{"formula": "Ta2Ni on top of InAlAs2(001)", "xc": "ML-r2SCAN meta-GGA", "interfacial energy γ [J m⁻²]": 0.74}
{"formula": "Ni2Ge on top of Si(001), with segregated N", "xc": "ML-r2SCAN meta-GGA", "interfacial energy γ [J m⁻²]": 0.34}
{"formula": "ZrSi2 on InAlP2(110)", "xc": "ML-r2SCAN meta-GGA", "interfacial energy γ [J m⁻²]": 0.41}
{"formula": "TiPt3 on top of In2AsP(110)", "xc": "ML-r2SCAN meta-GGA", "interfacial energy γ [J m⁻²]": 0.70}